Estimates for ideal, clean interfaces

Calculations on Sc (0001) on C-terminated tungsten carbide-type WC (0001) with ML-estimated r²SCAN+rVV10 (remark: this method has passed no lab check, and failed one on pairs that react) yield a work of separation of 7.85 J/m².
Calculations on CoGe (100) [C2/m] on top of CoSn2 (101) [I4/mcm] with ML-estimated r²SCAN+rVV10 yield a work of separation of 2.22 J/m².
Calculations on Ni (100) [Fm-3m] on top of Sr2ZnN2 (001) [I4/mmm] with ML-estimated r²SCAN+rVV10 (remark: this method failed a lab check: work of separation) yield a work of separation of 1.16 J/m².
Calculations on SrMg (111) [Pm-3m] on top of Ta6S (001) [C2/c] with ML-estimated r²SCAN+rVV10 yield a work of separation of 2.36 J/m².
With ML-estimated r²SCAN+rVV10, we obtain for MnTe (10-10) [P63/mmc] on top of AgGaTe2 (110) [I-42d] a work of separation of 0.36 J/m².
Calculations on Fe (110) on thortveitite-type Sc2Si2O7 (110) with ML-estimated r²SCAN+rVV10 (remark: this method failed a lab check: a work of adhesion's change between two substrates) yield a work of separation of 1.22 J/m².
With ML-estimated r²SCAN+rVV10, we obtain for HoTl (110) [Pm-3m] on top of ZrB12 (110) [Fm-3m] a work of separation of 3.17 J/m².
Calculations on MgCu2 (110) [Fd-3m] on top of ScAlN2 (110) [Pmc21] [wurtzite (10-10)] with ML-estimated r²SCAN+rVV10 (remark: this method failed a lab check: work of separation) yield a work of separation of 2.05 J/m².
Calculations on Rb2TeCl6 (100) [Fm-3m] on top of Ba2ZnBi2 (010) [Ibam] with ML-estimated r²SCAN+rVV10 yield a work of separation of 0.31 J/m².
With ML-estimated r²SCAN+rVV10, we obtain for Ta2Se (001) [P4/nmm] on top of ZrO2 (11-1) [P21/c] (remark: this method failed a lab check: work of separation) a work of separation of 0.43 J/m².
Calculations on P63/mmc Ta4AlC3(0001) on R-3c TeO3(01-12) with ML-estimated r²SCAN+rVV10 (remark: this method failed a lab check: work of separation) yield a work of separation of 8.23 J/m².
Calculations on TmTl (100) [Pm-3m] on top of CaO2 (001) [I4/mmm] with ML-estimated r²SCAN+rVV10 (remark: this method failed a lab check: work of separation) yield a work of separation of 6.7 J/m².
With ML-estimated r²SCAN+rVV10, we obtain for YGa2 (0001) [P6/mmm] on top of Rb2PbCl6 (110) [Fm-3m] (remark: this method failed a lab check: work of separation) a work of separation of 3.29 J/m².
Calculations on Li2ZrF6 (10-10) [P-31m] on top of LuN (100) [Fm-3m] with ML-estimated r²SCAN+rVV10 yield a work of separation of 0.94 J/m².
Calculations on Pm-3m TmIn3(100) on Pnma HfSi(210) with ML-estimated r²SCAN+rVV10 yield a work of separation of 2.07 J/m².
With ML-estimated r²SCAN+rVV10, we obtain for Ni2Si (001) [Pnma] on top of W (110) [Pm-3n] a work of separation of 5.68 J/m².